Values estimated by a neural network for materials that may not exist.

Calculations on Cu2AgSn2 (P-3m1) with ML-DFT (r2SCAN) yield a modulus of elasticity in shear of 29.8 GPa. Calculations on melt-quenched amorphous Zn–Ge–B–Ta–O (18.7 at.% Zn, 12.4 at.% Ge, 5.2 at.% B, 3.6 at.% Ta and 60.2 at.% O) with ML-r2SCAN+rVV10 (remark: a learned potential made the glass) yield an energy of formation of -1.95 eV atom⁻¹. With ML-DFT (r2SCAN), we obtain for Li₇Sc₇Be₅Si₇Pt₈ (Cm) an electronic dielectric permittivity ε_el (r2SCAN meta-GGA) of 15.7. Calculations on substitutional boron on the bismuth site in BiSb₇Te₁₂ (C2/m) with an ML model of the study of a defect (r2SCAN+rVV10, against HSE06's band edges) (remark: further charges may be stable) yield an energy of formation of the defect with the Fermi energy at the gap centre, in the growth limit that favours it of 1.37 eV. With an ML model of the study of adsorption in HSE06 (starting from r2SCAN's structures), we obtain for the (131) surface of Nb4NiCu (Cmmm) a HSE06 adsorption energy of CO of -2.77 eV. With ML-DFT (r2SCAN), we obtain for Ho3InS6 (Pnnm) an electronic dielectric permittivity ε_el (r2SCAN meta-GGA) of 7.39. With ML-DFT (r2SCAN), we obtain for a film of crystalline Hf₃WN₄ on a-ZrO₂ (remark: a learned potential made the glass) an unrelaxed W_sep of 1.52 J m-2. With ML-HSE06 with spin–orbit coupling, we obtain for the InGaAs (In content 93.75%)–AlSb heterointerface grown on In₀.₃₇₅Ga₀.₆₂₅P(001) (remark: this method failed a lab check) a conduction-band edge of AlSb above that of In₀.₉₃₇₅Ga₀.₀₆₂₅As of 0.50 eV. With ML-r2SCAN+rVV10, we obtain for GaAsHBr (Pmn2₁) a CBM effective mass of 0.230 mₑ. Calculations on the (111) face of Zr₃₁N₃₂ (Pm3̄m) with an ML model of the study of adsorption in HSE06 (starting from r2SCAN's structures) yield an energy of oxygen adsorption with the Heyd–Scuseria–Ernzerhof (HSE06) functional of -1.50 eV. Calculations on Pd₂PZn (R3̄m) with ML-DFT (r2SCAN) yield a modulus of elasticity in shear of 30.4 GPa. With ML-r2SCAN+rVV10, we obtain for Ti₂O₃ (0001)/GaGeTe (0001) (remark: this method failed a lab check) a separation work of 0.74 J m-2.